# ML estimates

La2CaAu4Pd3 (Pm) by ML-DFT (r2SCAN) -> unscreened free-carrier plasma energy ħω_p 3.42 eV
Cr2LaCo9 (No. 123) by ML-DFT (r2SCAN) -> unscreened free-carrier plasma energy ħω_p 3.05 eV
BaTa2VS6 (No. 99) by ML-DFT (r2SCAN) -> unscreened free-carrier plasma energy ħω_p 2.07 eV
CoHfIn2 (No. 123) by ML-DFT (r2SCAN) -> unscreened free-carrier plasma energy ħω_p 3.62 eV
SrCuTh2 (No. 160) by ML-DFT (r2SCAN) -> unscreened free-carrier plasma energy ħω_p 2.81 eV
YRhGaAl4 (P4/mmm) by ML-DFT (r2SCAN) -> unscreened free-carrier plasma energy ħω_p 4.91 eV
Ta4NiPt (No. 124) by ML-DFT (r2SCAN) -> unscreened free-carrier plasma energy ħω_p 3.34 eV
HgIn2SnAs4 (I-42m) by ML-r2SCAN+rVV10 -> unscreened free-carrier plasma energy ħω_p 1.75 eV